Rough figures, taken from calculations and perturbed at random.

When Se for Ge in plane 4 (site 3, with 1 Ge and 3 Si as neighbours) at a contact of amorphous Ti0.50(Si,Ge)0.50 on Si0.5Ge0.5, sample 4 is treated with approximate HSE06 with spin–orbit coupling, the segregation energy from the bulk is about -0.65 eV.
Our approximate HSE06 (VASP, unrelaxed) estimate of the segregation energy from the bulk for an amorphous Ti₀.₅₀(Si,Ge)0.50 contact to Si₀.₅Ge₀.₅ with Ga replacing Ge at film site 13 (neighbors: 8 Ti + 1 Si, sample 3) is about -0.3 eV.
The segregation energy from the bulk obtained with approximate r²SCAN (VASP, relaxed) for substitutional Ga on Si site 4 (2 Ti and 4 Si neighbors) in layer 2 of the a-Ti₀.₅₀Si₀.₅₀/Si interface (sample 9) is about -1.68 eV.
This section concerns the Se impurity occupying Si site 10 in the amorphous Ti₀.₅₀Si₀.₅₀ contact film on Si (sample 8, neighbouring atoms: 7 Ti and 2 Si), whose segregation energy from the bulk in approximate r²SCAN (VASP, relaxed) is -1.61 eV.
The predicted segregation energy from the bulk for sample 3 of the contact of amorphous Mo₀.₃₃Si₀.₆₇ on silicon with Si replaced by Sb at plane 5, site 1 (4 Si neighbours), using approximate r²SCAN (VASP, relaxed, force limit: 0.01, spin orbit: False), is -0.33 eV.
We consider the Se impurity occupying Si site 4 in the amorphous Ti₀.₅₀Si₀.₅₀ contact film on Si (sample 6, neighbouring atoms: 6 Ti and 1 Si), for which the approximate HSE06 with spin–orbit coupling segregation energy from the bulk is -2.9 eV.
Note that the approximate HSE06 with spin–orbit coupling segregation energy from the bulk for sample 2 of the contact of amorphous Ti₀.₃₃Si₀.₆₇ on silicon with Si replaced by As at plane 2, site 1 (4 Si neighbours) is -1.02 eV.
The segregation energy from the bulk for sample 6 of the contact of amorphous Ti₀.₅₀Si₀.₅₀ on silicon with Si replaced by As at plane 4, site 1 (4 Si neighbours), according to approximate r²SCAN (VASP, unrelaxed), is -0.59 eV.
The approximate HSE06 with spin–orbit coupling segregation energy from the bulk for As for Si in plane 1 (site 1, with 4 Si as neighbours) at a contact of amorphous Y0.33Si0.67 on Si, sample 4 is -0.7 eV.
With the approximate HSE06 with spin–orbit coupling functional, the segregation energy from the bulk for substitutional Ga on Si site 3 (4 Ti and 2 Si neighbors) in layer 1 of the a-Ti₀.₅₀Si₀.₅₀/Si interface (sample 6) works out to -0.9 eV.
Within approximate HSE06 with spin–orbit coupling, the segregation energy from the bulk for the Al impurity occupying Si site 1 in the amorphous Ti₀.₅₀Si₀.₅₀ contact film on Si (sample 3, neighbouring atoms: 4 Ti and 3 Si) comes to -1.21 eV.
If you need the segregation energy from the bulk for the Se impurity occupying Si site 10 in the amorphous Ti₀.₅₀Si₀.₅₀ contact film on Si (sample 24, neighbouring atoms: 5 Ti and 4 Si), approximate r²SCAN (VASP, relaxed) gives about -1.2 eV.
Entry for Si₀.₅Ge₀.₅ contacted by amorphous Ti₀.₆₂(Si,Ge)0.38 (sample 1) with B in place of Ge at site 3 of plane 3 (neighboring atoms: 2 Ge, 2 Si): approximate HSE06 (Ansatz, unrelaxed, k points: 2) segregation energy from the bulk = -0.22 eV.
Approximate r²SCAN (VASP, relaxed) | sample 2 of the contact of amorphous Co₀.₅₀Si₀.₅₀ on silicon with Si replaced by Sb at plane 3, site 3 (4 Si neighbours) | segregation energy from the bulk | about -0.72 eV
Within approximate HSE06 (VASP, unrelaxed), the segregation energy from the bulk for sample 4 of the Si₀.₅Ge₀.₅/amorphous Ti₀.₃₃(Si,Ge)0.67 junction with Si replaced by As at site 3 of plane 2 (neighbour shell of 1 Ti, 3 Ge and 1 Si) comes to about -0.68 eV.
When substitutional P on Ge site 3 (2 Ti and 3 Ge neighbors) in layer 1 of the a-Ti₀.₅₀Ge₀.₅₀/Ge interface (sample 1) is treated with approximate HSE06 with spin–orbit coupling, the segregation energy from the bulk is about -0.9 eV.
